Estimates, from a fitted model

For each compound: ML-estimated forbidden gap [eV]; ML-estimated Debye temperature [K]
Pr2GeS5, 2.38 292
Cl9Cs3P2, 3.29 157
InLa2BrO4, 3.81 309
EuMnZnS4, 1.49 273
HgI1.9F0.1, 2.47 92.4
MnTe1.98Mg0.02O5, 3.01 267
Nd0.8La3.2N2O3, 2.05 332
Sn0.33TePb0.67, 0.12 179
DyWFeO5, 1.29 384
LiTa0.5P0.5O3 (Pnma), 4.85 517
Au0.48In1.52Se2.5, 1.07 173
BaTiCO5, 3.35 412
Pr2Zn4Si2O11, 4.63 451
LiIn0.99Ga0.01Se2, 2.74 225
Cu2ZnSn0.6Si0.4S4, 1.89 324
Ca0.3Ba0.7O, 4.54 334
Zn0.19Cd0.81S, 2.59 232
Mn0.6Cd0.4Te, 1.76 166
Cd3(SeI)2 (Imma), 2.27 140
NiHg3(SF2)2, 2.53 179
La2Ga0.33SbS4.7Se0.3, 1.81 256
RbGd2Ag2.94Au0.06Te5, 1.14 160
GaP0.88Sb0.12, 1.90 407
Na0.9Cs2.1Sb, 1.01 117